A fitted model's guesses for known or invented materials.

When amorphous Si43N43C10H4 at 2.494 g/cm³ is calculated with ML-r2SCAN (remark: a learned potential made the glass), the static dielectric constant is 8.2.